Machine-learning estimates, not calculations

ML-estimated r2SCAN+rVV10 run on B27-TiB (001) on top of cubic BaSnO3 (110) (remark: this method failed a lab check: work of separation) finished: work of separation = 3.67 J/m²
ML-estimated r2SCAN+rVV10 run on orthorhombic TiGe2 (010) on top of tetragonal Ta2Ni (110) finished: work of separation = 4.43 J/m²
ML-estimated r2SCAN+rVV10 run on orthorhombic MoP2 (111) on top of fcc Al (111) finished: work of separation = 2.08 J/m²
ML-estimated r2SCAN+rVV10 run on fcc Au (111) on top of cubic YH2 (110) finished: work of separation = 2.17 J/m²
ML-estimated r2SCAN+rVV10 run on antifluorite Ir2P (100) on top of cubic TiN (100) finished: work of separation = 3.26 J/m²
ML-estimated r2SCAN+rVV10 run on C2/m CuAl(11-2) on Fm-3m TbTe(100) finished: work of separation = 1.26 J/m²
ML-estimated r2SCAN+rVV10 run on hexagonal Ru (0001) on top of zinc-blende ZnTe (110) (remark: this method failed a lab check: work of separation) finished: work of separation = 1.93 J/m²
ML-estimated r2SCAN+rVV10 run on Pmmn Cu3Al(021) on Im-3m Mo(110) finished: work of separation = 3.8 J/m²
ML-estimated r2SCAN+rVV10 run on polar orthorhombic hafnia-type ZrO2 (110)–Al3Sc (111) interface (remark: this method failed a lab check: a work of adhesion's change between two substrates) finished: work of separation = 1.54 J/m²
ML-estimated r2SCAN+rVV10 run on C15 MgCu2 (111) on top of CrB-type NiB (110) finished: work of separation = 3.14 J/m²
ML-estimated r2SCAN+rVV10 run on tetragonal FeNi (001) on top of FeB-type ZrGe (110) finished: work of separation = 3.04 J/m²
ML-estimated r2SCAN+rVV10 run on AgMg(110) on ReB2(11−20) (rhenium diboride structure) (remark: this method has passed no lab check, and failed one on pairs that react) finished: work of separation = 2.95 J/m²
ML-estimated r2SCAN+rVV10 run on Pa-3 CuS2(100) on Fm-3m Pd(111) finished: work of separation = 2.08 J/m²
ML-estimated r2SCAN+rVV10 run on CsCl-type PrHg (100) on top of tetragonal Nb3Si2 (100) finished: work of separation = 2.97 J/m²
ML-estimated r2SCAN+rVV10 run on rutile RuO2 (100) on top of cubic TiC (100) finished: work of separation = 2.4 J/m²
ML-estimated r2SCAN+rVV10 run on Pm-3m CoGa(110) on I-42d CuInS2(110) (remark: this method failed a lab check: work of separation) finished: work of separation = 1.16 J/m²
ML-estimated r2SCAN+rVV10 run on rhombohedral Ti5Al2C3 (0001) on top of hexagonal VB2 (10-11) finished: work of separation = 4.72 J/m²
ML-estimated r2SCAN+rVV10 run on trigonal TiSe2 (0001) on top of monoclinic As2Te3 (001) (remark: this method failed a lab check: work of separation) finished: work of separation = 0.3 J/m²
ML-estimated r2SCAN+rVV10 run on monoclinic Pt3Si (11-1) on top of hexagonal SrPd5 (0001) finished: work of separation = 3.54 J/m²
ML-estimated r2SCAN+rVV10 run on orthorhombic Co2Si (101) on top of trigonal SrGeTeO6 (11-22) (remark: this method failed a lab check: work of separation) finished: work of separation = 1.94 J/m²
ML-estimated r2SCAN+rVV10 run on cubic YPd3 (100) on top of orthorhombic Ag2SO4 (001) (remark: this method failed a lab check: work of separation) finished: work of separation = 2.2 J/m²
ML-estimated r2SCAN+rVV10 run on Cmcm CaAg(111) on I-43d Th3P4(110) (remark: this method failed a lab check: work of separation) finished: work of separation = 1.54 J/m²
ML-estimated r2SCAN+rVV10 run on P-4m2 Si3Ge(110) [diamond structure (100)] on P4/nmm WO3(001) finished: work of separation = 1.72 J/m²
ML-estimated r2SCAN+rVV10 run on polar orthorhombic hafnia-type ZrO2 (100)–Pt (111) interface (remark: this method failed a lab check: a work of adhesion's change between two substrates) finished: work of separation = 1.44 J/m²
ML-estimated r2SCAN+rVV10 run on cubic KBr (110) on top of rhombohedral KErTe2 (10-14) finished: work of separation = 0.37 J/m²
ML-estimated r2SCAN+rVV10 run on Im-3m Nb(110) on I-42d ZnSnP2(101) (remark: this method failed a lab check: work of separation) finished: work of separation = 2.93 J/m²
ML-estimated r2SCAN+rVV10 run on monoclinic Hf2Te (001) on top of hexagonal Hf5Si3 (10-10) finished: work of separation = 2.47 J/m²
ML-estimated r2SCAN+rVV10 run on orthorhombic Sr3Sn2O7 (100) on top of tetragonal AgLaOS (001) finished: work of separation = 1.32 J/m²
ML-estimated r2SCAN+rVV10 run on fcc Pt (100) on top of monoclinic Nb2O5 (100) (remark: this method failed a lab check: work of separation) finished: work of separation = 1.3 J/m²
ML-estimated r2SCAN+rVV10 run on ε-Cu15Si4 (110) on top of cubic Ca3SnO (110) (remark: this method failed a lab check: work of separation) finished: work of separation = 1.89 J/m²
ML-estimated r2SCAN+rVV10 run on cubic ThN (110) on top of cubic Bi4Si3O12 (110) (remark: this method failed a lab check: work of separation) finished: work of separation = 3.36 J/m²
ML-estimated r2SCAN+rVV10 run on fcc Al (111) on top of monoclinic Nb2Se3 (10-1) finished: work of separation = 0.68 J/m²